Predictions of a model fitted to DFT

crystal	functional	remark	Φ$_{Bn}$ [eV]
monolayer WSSe (Se side down) on Cu3Au(111)	ML-r2SCAN+rVV10 with HSE06 band edges	this method failed a lab check	0.91
monolayer TiS$_{3}$/WSi$_{2}$(110)	ML-r2SCAN+rVV10 with HSE06 band edges	this method failed a lab check	0.14